LuZrTaO6 [P212121]; ML-HSE; electronic permittivity 4.27
Ga₂GeNa₂S₆ [P4₂/mmc]; ML-r²SCAN; electronic permittivity 4.27
AlBa₂SbTe₅ [Pnma]; ML-r²SCAN and r²SCAN+rVV10; electronic permittivity 8.2
B2 ClRb; ML-r²SCAN and r²SCAN+rVV10; electronic permittivity 2.58
CaSe [Cmcm]; ML-r²SCAN and r²SCAN+rVV10; electronic permittivity 5.27
Ba₂ClNd₅O₁₀ [C2/m]; ML-r²SCAN; electronic permittivity 3.92
MgGaCrS4 [P21]; ML-r²SCAN; electronic permittivity by r2SCAN 6.11
Ga₂N₃Sc [Pmn2₁]; ML-r²SCAN; electronic permittivity 5.98
Na2AsF5 [P212121]; ML-HSE; electronic permittivity 2.07
GaKO₄Ti [I4̄]; ML-r²SCAN; electronic permittivity 2.77
MnO₉Sn₂Sr₃ [P3̄m1]; ML-HSE; electronic permittivity 4.61
InNa₃S₃ [C2/m]; ML-r²SCAN and r²SCAN+rVV10; electronic permittivity 3.73
CuGeMnO₆Si [Pmma]; ML-PBEsol+U; electronic permittivity 3.90
O₅SeZn₂ [C2/m]; ML-HSE; electronic permittivity 3.09
Al₆O₁₃PdVY [P2₁/c]; ML-HSE; electronic permittivity 3.84
F₂₀MoO₅Te₄ [P1̄]; ML-r²SCAN; electronic permittivity by r2SCAN 2.26
O₇Ra₂Ta₂ [Cmc2₁]; ML-r²SCAN; electronic permittivity 4.32
MoO₁₂V₆W [P1̄]; ML-r²SCAN+U; electronic permittivity 8.1
SeTcTe [P6₃mc]; ML-r²SCAN; electronic permittivity by r2SCAN 16.0
AlF₆NaSr [Pna2₁]; ML-r²SCAN; electronic permittivity 1.99
Al₈CuO₃₂W₇ [C2]; ML-HSE; electronic permittivity 4.93
B₂NiO₆Sn [R3̄]; ML-r²SCAN; electronic permittivity 3.61
BaGaLaO₄ [P2₁2₁2₁]; ML-r²SCAN; electronic permittivity by r2SCAN 4.03
GaInO₃ [R3̄]; ML-r²SCAN; electronic permittivity by r2SCAN 4.22